Machine-learning estimates, not calculations

HfO2 [Pca2_1], defect pair of Mo at the Hf position and an O vacancy (Mo(Hf)–V(O)); ML-estimated HSE; association energy for (Mo(Hf)-V(O))[4−] formed from Mo(Hf)[3−] + V(O)[1−] (energy released on pairing): 1.69 eV
4H-SiC, defect pair of Be at the C position and O at the C position (Be(C)–O(C)); surrogate HSE; association energy for Fermi energy at mid-gap (energy released on pairing): 2.36 eV